Approximate values from a learned model for known or invented materials (not simulated directly)

ML-r²SCAN run on Sc3Ti4V2SiSb7 [P4/nmm] finished: αs (opaque sample) = 49 %
ML-r²SCAN run on Sn2Sr6Ge [P-62m] finished: αs (opaque sample) = 54 %
ML-r²SCAN run on BeY4SbS2 [P2/m] finished: αs (opaque sample) = 57 %
ML-r²SCAN run on Rh3Nb5 [Im-3m] finished: αs (opaque sample) = 32 %
ML-r²SCAN run on MgSc6Si2AgPt3 [Pmma] finished: αs (opaque sample) = 46 %
ML-r²SCAN run on Sr3Zn8Sn3 [Immm] finished: αs (opaque sample) = 32 %
ML-r²SCAN run on BiGa3Ca4 [Pmm2] finished: αs (opaque sample) = 53 %
ML-r²SCAN run on AuRhSr2 [Amm2] finished: αs (opaque sample) = 49 %